Machine-learning estimates, not calculations

Crystal	Theory	Remark	Result
SnNb2O6(001) [C2/c] with a CaMg2Bi2(10-11) [P-3m1] overlayer	ML-predicted r2SCAN+rVV10	-	work of separation (WoS) 1.06 J m-2
CoCr2O4(100) [Fd-3m] with a MoN(10-10) [P63mc] overlayer	ML-predicted r2SCAN+rVV10	this method failed a lab check: work of separation	work of separation (WoS) 2.79 J m-2
Ru7B3(10-10) [P63mc] with a MoSi2(110) [I4/mmm] overlayer	ML-predicted r2SCAN+rVV10	-	work of separation (WoS) 4.89 J m-2
KZnF3(100) [Pm-3m] with a ZrH2(101) [I4/mmm] overlayer	ML-predicted r2SCAN+rVV10	this method failed a lab check: work of separation	work of separation (WoS) 1.19 J m-2
Zn(0001) [P63/mmc] with an YAg(110) [Pm-3m] overlayer	ML-predicted r2SCAN+rVV10	-	work of separation (WoS) 2.1 J m-2
CoF2(100) [P42/mnm] with a Se(10-10) [P3121] overlayer	ML-predicted r2SCAN+rVV10	-	work of separation (WoS) 0.28 J m-2
Pt(001)/N-terminated Ta2N(0001) interface	ML-predicted r2SCAN+rVV10	this method has passed no lab check, and failed one on pairs that react	interfacial cleavage energy 2.8 J m-2
PbI2(0001) [P63mc] with an AgCuS(100) [Cmcm] overlayer	ML-predicted r2SCAN+rVV10	-	work of separation (WoS) 0.22 J m-2
BeF2(10-11) [P3121] with a KCl(100) [Fm-3m] overlayer	ML-predicted r2SCAN+rVV10	-	work of separation (WoS) 0.44 J m-2
BaCu2S2(100) [Pnma] with a PdSi(101) [Pnma] overlayer	ML-predicted r2SCAN+rVV10	this method failed a lab check: work of separation	work of separation (WoS) 1.84 J m-2
Tb2O2Te(103) [I4/mmm] with a Ga2Te5(121) [I4/m] overlayer	ML-predicted r2SCAN+rVV10	-	work of separation (WoS) 0.65 J m-2
Fm-3m Li3Sb(111) on R-3m Ba2PCl(0001)	ML-predicted r2SCAN+rVV10	-	work of separation (WoS) 0.42 J m-2
NbAs(001) [I41md] with a MgPd(110) [Pm-3m] overlayer	ML-predicted r2SCAN+rVV10	-	work of separation (WoS) 3.05 J m-2
Pd(001)/N-terminated ε-TaN-type TaN(11−21) interface	ML-predicted r2SCAN+rVV10	this method has passed no lab check, and failed one on pairs that react	interfacial cleavage energy 3.31 J m-2
I4/mcm Co2B(211) on Cmcm NiB(111)	ML-predicted r2SCAN+rVV10	-	work of separation (WoS) 4.37 J m-2
Sc2O2S(0001) [P63/mmc] with a TbZn(110) [Pm-3m] overlayer	ML-predicted r2SCAN+rVV10	this method failed a lab check: work of separation	work of separation (WoS) 1.27 J m-2
Ni2Si(101) [Pnma] with a Pd4Se(110) [P-421c] overlayer	ML-predicted r2SCAN+rVV10	-	work of separation (WoS) 3.72 J m-2
MoO2(100) [P21/c] with a Pt(111) [Fm-3m] overlayer	ML-predicted r2SCAN+rVV10	-	work of separation (WoS) 2.14 J m-2
AuSn4(001) [Ccce] with a NbN(10-10) [P-6m2] overlayer	ML-predicted r2SCAN+rVV10	-	work of separation (WoS) 0.86 J m-2
ZnCl2(010) [Pna21] with a NbIr(110) [P4/mmm] overlayer	ML-predicted r2SCAN+rVV10	this method failed a lab check: work of separation	work of separation (WoS) 1.53 J m-2
Ba3As2O8(01-15) [R-3m] with a NbTe4(110) [P4/mcc] overlayer	ML-predicted r2SCAN+rVV10	this method failed a lab check: work of separation	work of separation (WoS) 0.33 J m-2
CuZn(110)/corundum-type Al2O3(0001) interface	ML-predicted r2SCAN+rVV10	this method failed a lab check: a work of adhesion's change between two substrates	interfacial cleavage energy 1.16 J m-2
OsAl2(001) [I4/mmm] with a Na3OCl(100) [Pm-3m] overlayer	ML-predicted r2SCAN+rVV10	-	work of separation (WoS) 2.4 J m-2
SrZrO3(010) [Pnma] with a GeTe(11-20) [R3m] overlayer	ML-predicted r2SCAN+rVV10	-	work of separation (WoS) 0.67 J m-2